PtSb (10-10)/LaCuOSe (102) was studied in ML-r²SCAN+rVV10 (remark: this method failed a lab check), where its work of separation equals 0.7 J m⁻².

Rh2O3 (100)/ScNbO4 (110) was studied in ML-r²SCAN+rVV10 (remark: this method failed a lab check), where its work of separation equals 1.9 J m⁻².

Within ML-r²SCAN+rVV10, Cr (100)/CuGaSe2 (110) (remark: this method failed a lab check) is found to have a work of separation of 1.8 J m⁻².

Within ML-r²SCAN+rVV10, I4/mmm TiAl3(101) on Fm-3m CaO(100) (remark: this method failed a lab check) is found to have a work of separation of 1.1 J m⁻².

Within ML-r²SCAN+rVV10, A15 W (100)/LaSF (001) (remark: this method failed a lab check) is found to have a work of separation of 2.1 J m⁻².

Within ML-r²SCAN+rVV10, I4/mmm BaO2(001) on Fd-3m La2Sn2O7(100) (remark: this method failed a lab check) is found to have a work of separation of 0.9 J m⁻².

R-3m PtCoO2(0001) on P63/mmc K3P(10-10) was studied in ML-r²SCAN+rVV10 (remark: this method failed a lab check), where its work of separation equals 2.2 J m⁻².

Ba2NF (10-14)/ZnO (10-10) was studied in ML-r²SCAN+rVV10 (remark: this method failed a lab check), where its work of separation equals 1.5 J m⁻².

GaSb (100)/ZnIn2Te4 (100) was studied in ML-r²SCAN+rVV10 (remark: this method failed a lab check), where its work of separation equals 1.2 J m⁻².

Within ML-r²SCAN+rVV10, ZnSe (110)/ScPt3 (100) (remark: this method failed a lab check) is found to have a work of separation of 2.0 J m⁻².

Within ML-r²SCAN+rVV10, Pnma GeS(001) on P63/mmc RhTe(10-10) (remark: this method failed a lab check) is found to have a work of separation of 0.4 J m⁻².

P-3m1 TiTe2(0001) on Fm-3m ZrO2(111) was studied in ML-r²SCAN+rVV10 (remark: this method failed a lab check), where its work of separation equals 0.4 J m⁻².

Within ML-r²SCAN+rVV10, Pm-3m PrMg(111) on F-43m ZnSe(110) (remark: this method failed a lab check) is found to have a work of separation of 1.9 J m⁻².

Within ML-r²SCAN+rVV10, CdBr2 (0001) [4H polytype]/BAs (111)A, coincidence cell 2 (remark: this method failed a lab check) is found to have a work of separation of 0.3 J m⁻².

I41/amd Sn(100) on F-43m ZnTe(100) was studied in ML-r²SCAN+rVV10 (remark: this method failed a lab check), where its work of separation equals 0.5 J m⁻².

Fm-3m BaSe(100) on P63/mmc VP(10-10) was studied in ML-r²SCAN+rVV10 (remark: this method failed a lab check), where its work of separation equals 0.5 J m⁻².